Estimates, from a fitted model

So the ML-estimated Debye temperature of Co1.21Mn0.04Ge is 415 kelvin.

So the ML-estimated Debye temperature of LaSr0.73Ba0.27NiO4 is 392 kelvin.